Estimated by a model fitted to DFT

Task: estimate the estimated HSE06 result for Co at an interstitial site adjacent to a vacancy left by a missing Si atom in diamond cubic Si (space group Fd-3m).
Answer: defect-pair binding energy for v_Si(0) + Co_i(+1) → v_Si–Co_i(+1) 1.15 eV

Q: What does ML-estimated HSE06 give for the V_O-Cu_i pair in rutile GeO2 (space group P42/mnm)?
A: The binding energy (positive if they attract) (v_O(0) + Cu_i(0) → v_O–Cu_i(0)) is 1.75 eV.

Q: What does estimated HSE06 give for a complex of a Cu_i interstitial and an extra, interstitial K atom in α-quartz SiO2?
A: The energy released by the reaction Cu_i(+1) + K_i(+1) → Cu_i–K_i(+2) is -0.91 eV.

Task: estimate the ML-HSE06 result for Mo on the In site next to the O vacancy in bixbyite In2O3.
Answer: complex binding energy with E_F at mid-gap -1.59 eV